Estimates for ideal, clean interfaces

* MnPt(110)/CaGa4O7(100) interface: estimated r²SCAN+rVV10 (remark: this method failed a lab check: work of separation) ideal work of separation 1.95 J/m2
* SrMg(111)/MoP2(010) interface: estimated r²SCAN+rVV10 ideal work of separation 1.98 J/m2
* TaNi2(110)/Sm2O2Se(01-11) interface: estimated r²SCAN+rVV10 (remark: this method failed a lab check: work of separation) ideal work of separation 1.87 J/m2
* Be(0001) on TaN-ended Ta2N(11−21) (ε-Fe2N structure): estimated r²SCAN+rVV10 (remark: this method has passed no lab check, and failed one on pairs that react) ideal work of separation 3.67 J/m2